Properties predicted by machine learning for real and hypothetical materials

Pt7Cu deposited on InGaP2(110)
functional: ML-r2SCAN with HSE06 band edges
remark: this method failed a lab check
barrier height ΦBn: 0.87 eV